These calculated values have been blurred a little, so none is exact.

Applied to a Σ5(310) Cu grain boundary with C at interstitial site 1 and S at the loose substitutional site, approximate r2SCAN (Ansatz, relaxing) gives the segregation energy per defect as -0.7 eV.
The value we adopt for the approximate r2SCAN+rVV10 with HSE06 band edges electron barrier of monolayer ZrSe3 on Td-WTe2 (remark: this method failed a lab check: a barrier's change between two contacts, against spectra) is about 0.69 eV.
With exchange and correlation described by approximate DFT-HSE06, the binding energy (positive if they attract) (Fermi level at the valence band's top) for a pair made of a beryllium substitutional on aluminum and a beryllium substitutional on aluminum in AlN (remark: the host may rearrange around Be_Al–Be_Al(+1)) is about 0.80 eV.
Checked the approximate DFT-r2SCAN segregation energy (from the interior of GaN) for P substituting for N at the In0.25Ga0.75N/GaN(0001) heterointerface (2.85×10¹⁴ cm⁻²) and got -0.4 eV.
Within approximate DFT-r2SCAN, the transition level above valence band (-1/-2) for N on Se's site next to N on Se's site in 2H-WSe2 (P63/mmc) (remark: N_Se–N_Se(-1) has its parts in two layers; N_Se–N_Se(-2) has its parts in two layers) comes to 0.49 eV.
Within the approximate r2SCAN+rVV10 with HSE06 band edges approximation, the conduction offset (film less substrate) for P42/mnm MgF2(110) on Pn-3m SiC2N4(110) takes the value about 2.46 eV.
The approximate r2SCAN (VASP, relaxed, k points: 3, spin orbit: False) value of the shift of the electron barrier for Sb for Si in plane 4 (site 6, with 4 Si as neighbours) at a contact of amorphous Ti0.50Si0.50 on Si, wide sample 6 is about -0.3 eV.
The approximate DFT-HSE06 prediction for the transition level above valence band (+4/+2) of an oxygen divacancy in bromellite (BeO) (remark: v_O–v_O(+4) may not be converged) is about 2.9 eV.
For Ni migration by the interstitial mechanism in HfO2 (P21/c, monoclinic, charge +2) (remark: At the highest saddle the closed shell isn't the lowest electronic state; If the spin changes on the way, to 2 unpaired electrons, the barrier in r2SCAN could be as low as 3.27 eV; If the spin changes on the way, to 2 unpaired electrons, the barrier in HSE06 could be as low as 3.10 eV), the upper bound on the migration barrier (in all three dimensions) at the approximate DFT-r2SCAN level of theory is about 4.04 eV.
For the segregation energy from the bulk of Sn for Si in the film (site 10, with 4 Ti and 3 Si as neighbours) at a contact of amorphous Ti0.50Si0.50 on Si, wide sample 10, approximate HSE06 with spin–orbit coupling yields -0.3 eV.
What does approximate DFT-HSE06 give for the energy relative to the main interface site (in place of Si, in the third atomic layer of Si) of Sn in place of Ge or Si at the interface of Si0.75Ge0.25 on Si(001) (1.69×10¹⁴ per cm²) (remark: the alloy is an ordered stand-in)? about 0.0 eV.
Turning to the Co host with Hg solute at T = 400 K, the approximate DFT-r2SCAN segregation energy at the deepest site amounts to about -1.30 eV.
Estimated segregation energy (from the interior of Si0.5Ge0.5) for the Si0.5Ge0.5/Si(110) heterojunction with Ga on an interfacial Ge or Si site (1.19×10¹⁴ cm⁻²) (remark: the alloy is an ordered stand-in) (approximate DFT-r2SCAN): -0.01 eV.
Q: What is the approximate DFT-r2SCAN shift of the band offsets (GaAs less Ge) for GaAs on Ge(110) with Sn incorporated on Ge sites at the interface (0.73×10¹⁴ cm⁻²)? A: 0.00 eV.
In the case of an InGaSb (In content 50%)/InSb heterostructure, pseudomorphic on In0.8125Ga0.1875Sb(001) (remark: a layer has next to no gap), the electron barrier from the first layer into the second from approximate HSE06 with spin–orbit coupling is about 0.2 eV.
Question: For a pair made of a strontium substitutional on zirconium and a tantalum substitutional on zirconium in monoclinic ZrO2 (P21/c, no. 14), what is the binding energy (positive if they attract) (Fermi level at mid-gap) in approximate DFT-HSE06? Answer: about 0.85 eV.
The short answer is that the approximate DFT-r2SCAN energy relative to the main interface site (in place of N, in the fourth atomic layer of GaN) for C in place of N at the interface of Al0.25Ga0.75N on GaN(0001) (2.85×10¹⁴ per cm²) is -0.01 eV.
According to approximate r2SCAN+rVV10 with HSE06 band edges, the conduction offset (film less substrate) for F-43m InSb(110) on C2/c BiO2(11-1) equals -0.29 eV.
